Neural-network predictions for possibly hypothetical materials.

When W on H-terminated diamond(110) is calculated with ML-r2SCAN with HSE06 band edges (remark: this method failed a lab check), the electron barrier is 4.9 eV. When Ti4In6CoRh7 (Cmmm) is calculated with ML-DFT-r2SCAN, the bulk modulus is 161 GPa. We ran ML-DFT-r2SCAN on a-Si<sub>0.68</sub>Sr<sub>0.32</sub>O<sub>1.68</sub> (remark: a learned potential made the glass) and found that its formation energy is -3.1 eV/atom. We ran ML-r2SCAN+rVV10 on an Au (001) coating on CeO<sub>2</sub> (110) (remark: this method failed a lab check) and found that its work of separation is 0.9 J/m². When an In<sub>0.375</sub>Al<sub>0.4375</sub>Ga<sub>0.1875</sub>Sb/AlSb heterostructure grown on GaSb(001) is calculated with ML-HSE06 with spin–orbit coupling (remark: this method failed a lab check), the electron barrier from the first layer into the second is 0.1 eV. We ran ML-r2SCAN+rVV10 on a-Si<sub>0.79</sub>Y<sub>0.17</sub>Al<sub>0.04</sub>O<sub>1.895</sub> (remark: a learned potential made the glass) and found that its density is 2.8 g/cm³. When a Mo (110) coating on SnO<sub>2</sub> (100) is calculated with ML-r2SCAN+rVV10 (remark: this method failed a lab check), the work of separation is 3.6 J/m². When Ba<sub>4</sub>Mg<sub>8</sub>Sb<sub>6</sub>Te<sub>3</sub> (I4/mcm) is calculated with ML-r2SCAN+rVV10, the hole mass is 0.6 m_e. When Sn<sub>2</sub>NbLi (P4/mmm) is calculated with ML-r2SCAN+rVV10, the predicted band gap is 0.0 eV. We ran ML-DFT-r2SCAN on Ag2In2TeS3 (C2) and found that its electronic permittivity is 7.5. When the ZnIn<sub>2</sub>Se<sub>4</sub> (100)/InSe (0001) (P6<sub>3</sub>/mmc) heterointerface is calculated with ML-r2SCAN+rVV10 with HSE06 band edges, the valence offset (film less substrate) is -1.2 eV. We ran ML-DFT-HSE06 on Ni<sub>In</sub> in ordered In<sub>0.25</sub>Al<sub>0.75</sub>P (P-43m) (remark: further charges may be stable) and found that its transition level above valence band (0/-1) is 0.7 eV. We ran ML-r2SCAN+U on BaMg2(AsO4)2 (R-3) and found that its energy of formation is -2.4 eV per atom. When TaV/amorphous ZrO<sub>2</sub>, interfacial oxygen 2 nm⁻² is calculated with ML-DFT-r2SCAN (remark: a learned potential made the glass), the unrelaxed work of separation is 3.8 J/m². When a-Ga<sub>20</sub>Ge<sub>7</sub>Te<sub>73</sub> is calculated with ML-r2SCAN+rVV10 (remark: a learned potential made the glass), the formation energy is -0.1 eV/atom. We ran ML-G0W0 with spin-orbit coupling on LiGa<sub>3</sub>Hg<sub>2</sub>Te<sub>2</sub>S<sub>4</sub> (I-4) and found that its predicted band gap is 1.8 eV. When the (10-10) surface plane of ZrNbS<sub>4</sub> (P-3m1) is calculated with ML-DFT-r2SCAN, the work function is 5.4 eV. When an amorphous SiO<sub>2</sub>/HfO<sub>2</sub> stack with an oxide layer whose cations are 75% scandium and 25% bismuth is calculated with ML-DFT-r2SCAN (remark: a learned potential made the glass; this method failed a lab check; the HfO2 is largely crystalline), the threshold shift is -0.31 V. We ran ML-r2SCAN+rVV10 on the (10-10) surface plane of H<sub>5</sub>BNCl (P31m) and found that its ionization potential is 7.4 eV. We ran ML-r2SCAN+rVV10 with HSE06 band edges on Al (110)/ML α-In<sub>2</sub>Se<sub>3</sub> (tetrahedral In down) (remark: this method failed a lab check) and found that its electron barrier is 0.2 eV. When a-As<sub>14</sub>Ge<sub>22</sub>S<sub>64</sub> is calculated with ML-DFT-HSE06 (remark: a learned potential made the glass), the predicted gap without tail states is 3.0 eV. When crystalline Hf3VC4 on amorphous Al2O3 is calculated with ML-DFT-r2SCAN (remark: a learned potential made the glass), the unrelaxed work of separation is 1.4 J/m². We ran ML-DFT-HSE06 on C<sub>N</sub> in GaN (gallium(III) nitride) (P6<sub>3</sub>mc) (remark: further charges may be stable) and found that its transition level above valence band (+1/0) is 0.2 eV. When a Cu<sub>3</sub>Au (111) coating on polar orthorhombic hafnia-structured HfO<sub>2</sub> (210) is calculated with ML-r2SCAN+rVV10 with HSE06 band edges, the electron barrier is 2.8 eV. When InGaP<sub>2</sub> (001) with a Zr<sub>3</sub>Cu<sub>4</sub>Si<sub>2</sub> overlayer is calculated with ML-DFT-r2SCAN, the interface energy is -0.1 J/m². We ran ML-r2SCAN+rVV10 on Os (0001)/ML WSSe (Se side down) and found that its unrelaxed work of separation is 1.2 J/m². We ran an ML model of the study of a defect (r2SCAN, against HSE06's band edges) on Si<sub>Sn</sub> in TiSn<sub>7</sub>O<sub>16</sub> (Immm) (remark: further charges may be stable) and found that its defect's formation energy in mid-gap, under the growth that favours it is 1.1 eV. We ran ML-DFT-r2SCAN on V<sub>6</sub>BeGe<sub>2</sub> (P-62m) and found that its bulk modulus is 152 GPa. We ran ML-DFT-r2SCAN on Ba<sub>10</sub>Ca<sub>3</sub>Mg<sub>8</sub>Co<sub>3</sub> (P4/mmm) and found that its energy of formation is 0.0 eV per atom. When Ba8Se4BrCl7 (C2/m) is calculated with ML-r2SCAN+rVV10, the hole mass is 4 m_e. When Cmcm BaPd(010) on P6/mmm VB2(10-11) is calculated with ML-r2SCAN+rVV10 (remark: this method failed a lab check), the work of separation is 1.4 J/m². We ran ML-DFT-r2SCAN on ScRu on O-terminated diamond(001) and found that its interface energy is -5.9 J/m².